Estimated by a model fitted to DFT

{"formula": "R-3m SrSn2As2(0001) on Fm-3m LiCl(100)", "xc": "ML-predicted r2SCAN+rVV10", "remark": "this method failed a lab check: work of separation", "ideal work of separation [J m-2]": 0.26}